Estimated by a model fitted to DFT

Calculations on a WSi₂ (110)/SiO₂ (100) [P4₃2₁2] junction with ML-predicted r²SCAN+rVV10 (remark: this method failed a lab check: work of separation) yield a work per unit area to separate the interface into two free surfaces of 2.8 J/m2.
Calculations on an Al (100)/SnSe (111) [Cmcm] junction with ML-predicted r²SCAN+rVV10 (remark: this method failed a lab check: work of separation) yield a work per unit area to separate the interface into two free surfaces of 0.9 J/m2.
With ML-predicted r²SCAN+rVV10, we obtain for a GaF₃ (01-12)/4H SiC (0001)A junction a work per unit area to separate the interface into two free surfaces of 2.4 J/m2.
Calculations on P63/mmc Ti2GaN(0001) on Pm-3m Sr3BiN(110) with ML-predicted r²SCAN+rVV10 (remark: this method failed a lab check: work of separation) yield a work per unit area to separate the interface into two free surfaces of 1.2 J/m2.
With ML-predicted r²SCAN+rVV10, we obtain for Pnma Pd3B(001) on Immm V3B4(001) a work per unit area to separate the interface into two free surfaces of 4.2 J/m2.
Calculations on Pm-3n Nb3Te(111) on P21/m V2O5(001) with ML-predicted r²SCAN+rVV10 (remark: this method failed a lab check: work of separation) yield a work per unit area to separate the interface into two free surfaces of 3.8 J/m2.
With ML-predicted r²SCAN+rVV10, we obtain for an AlGa₃N₄ (010) [wurtzite (11-20)]/BiO₂ (100) junction a work per unit area to separate the interface into two free surfaces of 1.4 J/m2.
With ML-predicted r²SCAN+rVV10, we obtain for CoAl(110) on NbN(110) (rock salt structure) (remark: this method has passed no lab check, and failed one on pairs that react) a reversible work per unit area to separate the interface into two free surfaces of 3.3 J/m2.
With ML-predicted r²SCAN+rVV10, we obtain for a Ta₂N (10-10)/monoclinic MoO₂ (010) junction a work per unit area to separate the interface into two free surfaces of 3 J/m2.
Calculations on Fm-3m YH2(110) on P6/mmm YSi2(10-10) with ML-predicted r²SCAN+rVV10 yield a work per unit area to separate the interface into two free surfaces of 1.7 J/m2.
With ML-predicted r²SCAN+rVV10, we obtain for a MgS (100)/KI (100) junction a work per unit area to separate the interface into two free surfaces of 0.3 J/m2.
With ML-predicted r²SCAN+rVV10, we obtain for a Mo (111)/CaGeN₂ (001) junction (remark: this method failed a lab check: work of separation) a work per unit area to separate the interface into two free surfaces of 3.2 J/m2.
With ML-predicted r²SCAN+rVV10, we obtain for a HfH₂ (112)/SrTiO₃ (110) junction (remark: this method failed a lab check: work of separation) a work per unit area to separate the interface into two free surfaces of 2 J/m2.
Calculations on a Nb₂B₃ (010)/Sr₃SnO (100) junction with ML-predicted r²SCAN+rVV10 yield a work per unit area to separate the interface into two free surfaces of 1.9 J/m2.
With ML-predicted r²SCAN+rVV10, we obtain for Pm-3n Mo3Ga(110) on Cmc21 Sr2Nb2O7(010) (remark: this method failed a lab check: work of separation) a work per unit area to separate the interface into two free surfaces of 1.8 J/m2.
Calculations on Fd-3m YIr2(111) on Pm-3m CoGa(111) with ML-predicted r²SCAN+rVV10 yield a work per unit area to separate the interface into two free surfaces of 3.6 J/m2.